Task: estimate the ML-r2SCAN+rVV10 result for amorphous Si84Hf16 oxide (remark: a learned potential made the glass).
Answer: Young's modulus of elasticity 69 GPa

Task: estimate the ML-r2SCAN+rVV10 result for amorphous B oxynitride with 29% N (remark: a learned potential made the glass).
Answer: Young's modulus of elasticity 62 GPa